compound, space group, method, Poisson's ratio ν
hexagonal Ba₅AgGa₃ intermetallic, P6₃/mcm, ML-r²SCAN, 0.33